Learned estimates of DFT results for real and hypothetical materials:

ML-DFT (r2SCAN) run on TiNb2B4 (No. 71) finished: intensity reflection coefficient at 650 nm = 54.0 %
ML-DFT (r2SCAN) run on HfCu2As2 (No. 63) finished: intensity reflection coefficient at 650 nm = 53.7 %